Crystal, Method, Contact potential difference (CPD) [eV]
I4/mmm ZrAl3(101) on I41/amd WB(001), ML-r²SCAN+rVV10, -0.37
HfC(100) (Fm-3m)/CuS2(100) (Pa-3) stack, ML-r²SCAN+rVV10, -1.08
I4/mmm Pa(101) on I4/mcm W5Si3(110), ML-r²SCAN+rVV10, -1.11
I4/mmm ZrH2(101) on Fm-3m Al(111), ML-r²SCAN+rVV10, -0.28
Ta2N(0001) (P-31m)/Ir2P(110) (Fm-3m) stack, ML-r²SCAN+rVV10, -0.29
TiH2(101) (I4/mmm)/NbP(001) (I41md) stack, ML-r²SCAN+rVV10, -0.05
NiSi2(110) (Fm-3m)/Ni2Ge(101) (Pnma) stack, ML-r²SCAN+rVV10, -0.20
P21/c Pt5Se4(001) on Fm-3m Cu(100), ML-r²SCAN+rVV10, 0.72
La(0001) (P63/mmc)/AuAl6(111) (Pm-3m) stack, ML-r²SCAN+rVV10, -0.87
TiGe2(010) (Fddd)/TiAl(001) (P4/mmm) stack, ML-r²SCAN+rVV10, -0.05
YSi2(10-10) (P6/mmm)/TiGa3(001) (I4/mmm) stack, ML-r²SCAN+rVV10, 0.31
P21/m HfTe3(001) on I4/mcm Mo2B(001), ML-r²SCAN+rVV10, 0.00